# Values estimated by a neural network for possibly hypothetical materials (not simulated directly)

| Crystal | Functional | Remark | Static relative permittivity |
|---|---|---|---|
| a-ZnO–Ga$_{2}$O$_{3}$–TiO$_{2}$ (64.4 mol% ZnO, 13 mol% Ga$_{2}$O$_{3}$, 22.6 mol% TiO$_{2}$) | ML-r2SCAN | a learned potential made the glass | 15.3 |